Estimates for ideal, clean interfaces

{"formula": "hexagonal NbSi2 (0001)/cubic Rb2Se (111) interface", "xc": "ML-predicted r²SCAN+rVV10", "remark": "this method failed a lab check: work of separation", "work of separation [J/m²]": 0.45}
{"formula": "L12 ScRh3 (100)/bcc Nb (110) interface", "xc": "ML-predicted r²SCAN+rVV10", "work of separation [J/m²]": 5.84}